Learned estimates of DFT results for possibly hypothetical materials:

ML-r2SCAN with hybrid band edges run on amorphous P0.7Mg0.3O2.05 on 4H-SiC (remark: a learned potential made the glass; this method failed a lab check) finished: conduction band offset (CBO, P0.7Mg0.3O2.05 relative to 4H-SiC) = 4.0 eV
ML-r2SCAN+rVV10 run on BaO(100) with a CsICl2(01-12) overlayer (remark: this method failed a lab check) finished: W_sep = 0.3 J/m²
ML-HSE06 run on Zn2TeSe in P3m1, Se on Zn's site (remark: further charges may be stable) finished: transition level ε(+/0) measured from the VBM = 0.2 eV
ML-r2SCAN+rVV10 run on amorphous Al2O3–Ta2O5–P2O5 (53 mol% Al2O3, 40 mol% Ta2O5, 7 mol% P2O5) (remark: a learned potential made the glass) finished: formation energy = -3.1 eV per atom
ML-r²SCAN run on monoclinic ordered Ta0.5Nb0.5IrSn in Pm finished: bulk modulus B = 192 GPa
ML-r2SCAN+rVV10 run on Ag(001)/RuO2(101) (rutile type) stack (remark: this method failed a lab check) finished: W_sep = 1.4 J/m²
ML-r2SCAN+rVV10 run on amorphous barium tantalum titanium silicon oxide (Ba0.44Ta0.3Ti0.15Si0.11O1.71) (remark: a learned potential made the glass) finished: Young's modulus of elasticity = 57 GPa
ML-r²SCAN run on YInO3 in P63/mmc, (11-20) surface, from the bulk band edges finished: IP = 5.8 eV
ML-r2SCAN with hybrid band edges run on a-LaScO3/GaP gate stack (remark: a learned potential made the glass; this method failed a lab check) finished: conduction band offset (CBO, LaScO3 relative to GaP) = 1.4 eV
ML-r2SCAN+rVV10 run on AlSe bilayer (remark: this method failed a lab check) finished: work of separation W_sep = 0.22 J/m²
ML-r²SCAN run on tetragonal Cs2PbSi in I-42d finished: electron effective mass m* = 0.8 m_0
ML-HSE06+SOC run on InSb/MgS0.25Se0.4375Te0.3125 heterostructure grown on InP(110) (remark: this method failed a lab check) finished: conduction-band edge of MgS0.25Se0.4375Te0.3125 above that of InSb = 0.8 eV